Machine-learning estimates, not calculations

| formula | method | ideal work of separation (W_sep) [J/m2] |
|---|---|---|
| LuS(100) [Fm-3m] on a Nb3S4(10-10) [P63/m] substrate | surrogate r²SCAN+rVV10 | 1.35 |
| P63mc InN(11-20) on P63/mmc MoS2(0001) | surrogate r²SCAN+rVV10 | 0.45 |